Estimates, from a fitted model

# ML-estimated formation energy [eV atom⁻¹]
Am3SiCl13, -2.17
Cs2NaPu0.75Np0.25Cl6, -2.37
Th2Sb2O9, -2.82
Pt4Ni8Np, -0.25
UP4O15, -2.45
Zr0.7614Np0.0486Se2, -1.36
Y2.9Th0.1Fe5O12, -2.60
In3Th5 [No. 193], -0.39